Machine-learning estimates for possibly hypothetical materials.

With ML-r2SCAN, we obtain for BaMgBe3F10 in C2/m, monoclinic an εs of 6.47.